{"formula": "scandium aluminum oxide ScAl3O6", "sg": "P21/c", "case": "(001) surface plane, from the bulk band edges", "xc": "ML-HSE", "valence band maximum below the vacuum level [eV]": 8.37}
{"formula": "Sc4Ti3WN8", "sg": "Cmme", "xc": "ML-r²SCAN", "shear modulus [GPa]": 188}
{"formula": "amorphous Ge–Te–Se (15 at.% Ge, 27 at.% Te and 58 at.% Se)", "xc": "ML-r2SCAN with HSE06's shift", "remark": "a learned potential made the glass; this method failed a lab check", "estimated optical band gap (Tauc) [eV]": 1.14}
{"formula": "amorphous Sn0.52In0.23Al0.16Si0.09Ox", "xc": "ML-r2SCAN+rVV10", "remark": "a learned potential made the glass", "ρ [g/cm^3]": 5.88}
{"formula": "amorphous Ti56Ni31Ta13 oxide", "xc": "ML-r2SCAN+rVV10", "remark": "a learned potential made the glass", "ρ [g/cm^3]": 5.10}
{"formula": "BHf5N4", "sg": "Fddd", "xc": "ML-GGA-PBEsol", "estimated energy band gap [eV]": 0.00}
{"formula": "ReB2–Ge(111) interface", "xc": "ML-r²SCAN", "specific interface energy γi [J/m^2]": 2.53}
{"formula": "Ga2AsP–a-Y0.6Si0.4Se1.7 interface", "xc": "ML-r2SCAN with hybrid band edges", "remark": "a learned potential made the glass; this method failed a lab check", "conduction band offset (Y0.6Si0.4Se1.7 relative to Ga2AsP) [eV]": 1.08}
{"formula": "lithium scandium titanium oxide LiScTiO4", "sg": "Pc", "xc": "ML-r2SCAN+U and HSE06", "optical dielectric constant": 4.27}
{"formula": "ScIn3–Si(100) interface", "xc": "ML-r2SCAN with HSE06 band edges", "remark": "this method failed a lab check", "electron injection barrier [eV]": 0.11}
{"formula": "Al4Cd3As3P3", "sg": "P-43m", "case": "T = 300 K", "xc": "ML-r²SCAN", "kL (no isotope scattering) [W/(m·K)]": 11.0}
{"formula": "Ti(0001)/LiF(001)", "xc": "ML-r2SCAN+rVV10 with HSE06 band edges", "electron injection barrier [eV]": 4.61}